Estimated by a model fitted to DFT

With estimated r2SCAN+rVV10, we obtain for Pm-3m PdCu3(111) on I4/mmm Ca4As2O(001) (remark: this method failed a lab check: work of separation) a work of separation W_sep of 1.55 J/m2.
With estimated r2SCAN+rVV10, we obtain for cubic TiIr3(111) with a hexagonal Zn(0001) overlayer a work of separation W_sep of 3.11 J/m2.
Calculations on cubic SrS(100) with a cubic Sc2O3(100) overlayer with estimated r2SCAN+rVV10 yield a work of separation W_sep of 0.82 J/m2.
Calculations on P63/mmc MoTe2(0001) on P63/mmc Na3Sb(10-10) with estimated r2SCAN+rVV10 yield a work of separation W_sep of 0.27 J/m2.
Calculations on cubic Sc3InN(100) with an orthorhombic Ag3Sn(001) overlayer with estimated r2SCAN+rVV10 yield a work of separation W_sep of 2.08 J/m2.
With estimated r2SCAN+rVV10, we obtain for cubic BaF2(111) with an orthorhombic HfSi(001) overlayer (remark: this method failed a lab check: work of separation) a work of separation W_sep of 1.06 J/m2.
Calculations on cubic InP(100) with an orthorhombic PtGeSe(100) overlayer with estimated r2SCAN+rVV10 yield a work of separation W_sep of 1.78 J/m2.
With estimated r2SCAN+rVV10, we obtain for hexagonal Re(0001) with a cubic LuMg(110) overlayer a work of separation W_sep of 3.66 J/m2.
Calculations on Sn(100)/ZrO2(101) (tetragonal zirconia type) with estimated r2SCAN+rVV10 (remark: this method failed a lab check: a work of adhesion's change between two substrates) yield a work of separation W_sep of 0.49 J/m2.
With estimated r2SCAN+rVV10, we obtain for P42/mnm CrO2(101) on C2/c LaNbO4(110) (remark: this method failed a lab check: work of separation) a work of separation W_sep of 1.5 J/m2.
Calculations on orthorhombic Na2S5(011) with an antifluorite Ir2P(100) overlayer with estimated r2SCAN+rVV10 (remark: this method failed a lab check: work of separation) yield a work of separation W_sep of 1.9 J/m2.
With estimated r2SCAN+rVV10, we obtain for chalcopyrite AgAlTe2(110) with a tetragonal SrGa4(101) overlayer (remark: this method failed a lab check: work of separation) a work of separation W_sep of 1.04 J/m2.
With estimated r2SCAN+rVV10, we obtain for P6/mmm YSi2(10-10) on Pm-3m RbGeI3(110) (remark: this method failed a lab check: work of separation) a work of separation W_sep of 0.27 J/m2.
With estimated r2SCAN+rVV10, we obtain for orthorhombic TlF(100) with an α-CaF2(110) overlayer a work of separation W_sep of 0.3 J/m2.
With estimated r2SCAN+rVV10, we obtain for tetragonal AlInAs2(112) [zincblende (110)] with a tetragonal NbAs(001) overlayer (remark: this method failed a lab check: work of separation) a work of separation W_sep of 2.48 J/m2.
Calculations on Sr(001)/rock salt-structured KCl(110) with estimated r2SCAN+rVV10 (remark: this method failed a lab check: a work of adhesion's change between two substrates) yield a work of separation W_sep of 0.36 J/m2.
With estimated r2SCAN+rVV10, we obtain for I4/mmm Y2BiO2(101) on Fm-3m Co2FeSi(111) a work of separation W_sep of 2.46 J/m2.
With estimated r2SCAN+rVV10, we obtain for tetragonal Co2B(211) with a tetragonal Mn2Au(110) overlayer a work of separation W_sep of 3.36 J/m2.
With estimated r2SCAN+rVV10, we obtain for Pm-3m TaIr3(100) on Fddd TiSi2(111) a work of separation W_sep of 5.07 J/m2.
Calculations on Fm-3m LuN(100) on R-3m YOF(0001) with estimated r2SCAN+rVV10 yield a work of separation W_sep of 0.92 J/m2.
Calculations on orthorhombic ZnGeN2(100) with a trigonal Pr2O2S(0001) overlayer with estimated r2SCAN+rVV10 yield a work of separation W_sep of 1.37 J/m2.
Calculations on Os(0001) on Ta3N5(011) (pseudobrookite structure) with estimated r2SCAN+rVV10 (remark: this method failed its lab check) yield a work of separation W_sep of 2.03 J/m2.
With estimated r2SCAN+rVV10, we obtain for C2/m CoGe(001) on Cmcm LaRh(010) a work of separation W_sep of 2.69 J/m2.
Calculations on orthorhombic CaSO4(100) with a tetragonal Nb4N5(100) overlayer with estimated r2SCAN+rVV10 (remark: this method failed a lab check: work of separation) yield a work of separation W_sep of 0.88 J/m2.